Properties predicted by machine learning for possibly hypothetical materials.

compound & method & remark & formation energy [eV/atom] \\
\hline
non-crystalline magnesium silicon strontium oxynitride (Mg$_{0.37}$Si$_{0.33}$Sr$_{0.3}$O$_{0.951}$N$_{0.253}$) & ML-r2SCAN & a learned potential made the glass & -2.61 \\
non-crystalline Sr$_{0.58}$Sc$_{0.27}$Si$_{0.15}$O$_{1.28}$ & ML-r2SCAN & a learned potential made the glass & -3.23 \\